None of the values below was calculated or measured; each is a machine-learned estimate of what the named method would yield. Some random noise has been added.

ML-estimated r2SCAN puts the interfacial work of separation (both surfaces relaxed, impurity retained by the one that binds it more strongly) for the Rh(111)/LiNbO3(11-20) (lithium niobate structure) interface after the addition of an amount of Cl equivalent to 0.79 ML (remark: not checked against measurements) at 0.1 J/m².
Note on the Se-on-Si substitution with a single Sc interstitial as its nearest neighbour in silicon: defect-pair binding energy (all species neutral, positive for attraction) with ML-estimated HSE06 is 0.7 eV.
The ML-estimated r2SCAN segregation energy for one Pt atom in an interstitial position at the interface of NiSi2 (fluorite type) on Ge(001) (remark: an idealized interface) is -2.0 eV.
ML-estimated r2SCAN puts the minimum segregation energy (interface minus semiconductor interior, at the most favourable site) for a single C atom replacing Ge at the Ge(001) face beneath a layer of V3Si (A15) (remark: an idealized interface) at about -2.0 eV.
The ML-estimated HSE06 prediction for the binding energy (cost of moving the two defects far apart, all species neutral) of a single Ag interstitial paired with interstitial Co at nearest-neighbour distance in Si is 0.37 eV.
The interface segregation energy (lowest-energy interface site minus semiconductor bulk site) that ML-estimated r2SCAN assigns to Sr (fcc) on Ge(111) with one As atom in place of a host Ge atom at the interface (remark: an idealized interface) is -0.9 eV.
The table lists the ML-estimated r2SCAN solute segregation energy (energy with the dopant at its preferred interface site less that with it in the semiconductor) for Mg on a host lattice site where ScAg meets Si(110) (remark: an idealized interface) as -2.7 eV.
Method: ML-estimated r2SCAN; property: work of adhesion (energy per area to part the interface into relaxed surfaces, leaving the impurity where the energy is lower); structure: the Ru(0001)/B-ended aluminium diboride-type NbB2(0001) stack with Mn at 10.3 atoms per nm² between the layers (remark: not checked against measurements); value: 4.10 J/m2.
With ML-estimated HSE06, the interstitial trapping energy (energy before capture minus energy after, neutral charge states throughout) for Ge containing a single Mn interstitial attached to a dopant-vacancy complex of composition Ga4V is 2.21 eV.
The predicted pair binding energy (energy of the isolated neutral defects minus that of the neutral pair) for the 1NN complex of the C-on-N substitution with one Cr atom in an interstitial position in bulk hexagonal BN, using ML-estimated HSE06, is 3.8 eV.
Result for a single C atom replacing Si at the Si(111) face beneath a layer of Er5Si3 (Mn5Si3 type) (remark: an idealized interface), ML-estimated r2SCAN level, solute segregation energy (energy with the dopant at its preferred interface site less that with it in the semiconductor): -0.6 eV.
ML-estimated r2SCAN | a single Zn atom replacing Si at the Si(110) face beneath a layer of NbGe2 (remark: an idealized interface) | segregation energy (negative when the best interface site is more stable than a site inside the semiconductor) | -1.9 eV
If you need the segregation energy per atom (most stable interface position minus a position inside the semiconductor) for Ni2B on Si(001) with N at a site normally held by Si at the interface (remark: an idealized interface), ML-estimated r2SCAN gives -2.6 eV.
What does ML-estimated HSE06 give for the pair dissociation energy (energy needed to split the neutral pair into isolated neutral defects) of a complex of a vacancy on the Al sublattice and Co at an interstitial site at nearest-neighbour separation in rhombohedral LaAlO3? 8.16 eV.
